Approximate values: calculated results with some random noise added.

For Si on Ga's site next to interstitial O in InGaZnO4 (P2/m, an ordered alloy), approximate HSE06 gives the binding energy Eb (positive if bound) for neutral defects as -0.2 eV.
Method: approximate HSE06; property: binding energy Eb (positive if bound) for neutral defects; structure: the complex formed by a substitutional P atom and a substitutional C atom in Si-I; value: -0.61 eV.
The approximate HSE06 value of the binding energy Eb (positive if bound) for neutral defects for the complex formed by Cu at an interstitial site and a B-for-Si substitution in alpha-quartz SiO2 (P3221) is about 6.00 eV.
Our approximate HSE06 estimate of the binding energy Eb (positive if bound) for neutral defects for the complex formed by H at an interstitial site and a N-for-O substitution in B1 MgO is 5.9 eV.
Approximate HSE06 | the complex formed by a substitutional Si atom and a substitutional P atom in diamond (C) | binding energy Eb (positive if bound) for neutral defects | -2.0 eV
For the complex formed by an O monovacancy and a S-for-O substitution in wurtzite ZnO, the binding energy Eb (positive if bound) for neutral defects at the approximate HSE06 level of theory is about 0.23 eV.
The binding energy Eb (positive if bound) for neutral defects obtained with approximate HSE06 for Hf on Si's site next to a vacancy of N in beta-Si3N4 (P63/m) is 2.43 eV.
Within approximate HSE06, the binding energy Eb (positive if bound) for neutral defects for the complex formed by H at an interstitial site and an O-for-N substitution in c-BN comes to 4.3 eV.
Estimated binding energy Eb (positive if bound) for neutral defects for P on N's site next to interstitial F in wurtzite GaN (P63mc) (remark: F_i can rearrange into a lower defect) (approximate HSE06): about -0.08 eV.
